Estimated by a model fitted to DFT

{"compound": "baddeleyite-type hafnia", "system": "complex formed by the vanadium interstitial and the carbon interstitial", "method": "estimated HSE06", "remark": "shallow levels aren't counted", "trap level Et − Ev (+/2+) [eV]": 2.55}
{"compound": "sapphire (Al2O3)", "system": "O vacancy beside Na on the Al site", "method": "ML-predicted HSE06", "binding energy when E_F lies at the valence band's top [eV]": 0.59}
{"compound": "α-quartz SiO2", "space_group": "P3221", "system": "Zn_Si-H_i pair", "method": "ML-estimated HSE06", "binding energy in the neutral charge state [eV]": 6.09}